* La₀.₆Al₀.₄O₁.₅ deposited on 4H-SiC: ML-r2SCAN with hybrid band edges (remark: a learned potential made the glass; this method failed a lab check) electron barrier 0.71 eV